Surrogate-model predictions

| formula | method | work of separation [J/m²] |
|---|---|---|
| hexagonal Pd2Si (0001)/hexagonal Pm (0001) | ML-estimated r2SCAN+rVV10 | 3.5 |
| Cmcm BaPd(010) on P6/mmm TaB2(10-11) | ML-estimated r2SCAN+rVV10 | 1.4 |